Estimates for ideal, clean interfaces

| Formula | Theory | Remark | Result |
|---|---|---|---|
| I4/mmm TiGa3(101) on I4/mmm Sr4As2O(001) | estimated r2SCAN+rVV10 | this method failed a lab check: work of separation | separation work 1.18 J/m² |
| YSi₂(112̄0) [P6/mmm] on top of ZrNi₃(101̄0) [P6₃/mmc] | estimated r2SCAN+rVV10 | - | separation work 3.32 J/m² |
| Na(110)–MoO₃(100) interface | estimated r2SCAN+rVV10 | this method failed a lab check: a work of adhesion's change between two substrates | ideal work of separation (W_sep) 2.26 J/m² |
| SnO(001) [P4/nmm] on top of BaCO₃(101) [Pnma] | estimated r2SCAN+rVV10 | - | separation work 0.25 J/m² |
| IrGe(011) [Pnma] on top of Cd(0001) [P6₃/mmc] | estimated r2SCAN+rVV10 | - | separation work 1.61 J/m² |
| ScAl₃(100) [Pm3̄m] on top of V₈N(100) [P4₂/mnm] | estimated r2SCAN+rVV10 | - | separation work 4.2 J/m² |
| Im-3m Li(111) on R-3m RbSmS2(10-14) | estimated r2SCAN+rVV10 | this method failed a lab check: work of separation | separation work 1.02 J/m² |
| TaN(101̄1) [P6̄m2] on top of Nb₂B₃(111) [Cmcm] | estimated r2SCAN+rVV10 | - | separation work 3.58 J/m² |
| ScPtSb(110) [F4̄3m] on top of CuInO₂(011̄2) [R3̄m] | estimated r2SCAN+rVV10 | - | separation work 1.86 J/m² |
| Pnma PtSi(101) on I41md TaP(103) | estimated r2SCAN+rVV10 | - | separation work 2.06 J/m² |
| MoB(001) [I4₁/amd] on top of MgCu₂(100) [Fd3̄m] | estimated r2SCAN+rVV10 | - | separation work 3.19 J/m² |
| CaZn₂P₂(0001) [P3̄m1] on top of Ba₃Nb₂O₈(0001) [R3̄m] | estimated r2SCAN+rVV10 | - | separation work 0.46 J/m² |
| Ru₇B₃(0001) [P6₃mc] on top of Si(111) [Fd3̄m] | estimated r2SCAN+rVV10 | this method failed a lab check: work of separation | separation work 4.61 J/m² |
| HfMo₂(100) [Fd3̄m] on top of MgSc₂S₄(100) [Fd3̄m] | estimated r2SCAN+rVV10 | this method failed a lab check: work of separation | separation work 2.89 J/m² |
| MnPd(110) [P4/mmm] on top of MoN(101̄1) [P6₃mc] | estimated r2SCAN+rVV10 | - | separation work 2.9 J/m² |
| InTaO₄(110) [P2/c] on top of Zr₃GeO₈(001) [I4̄2m] | estimated r2SCAN+rVV10 | - | separation work 1.39 J/m² |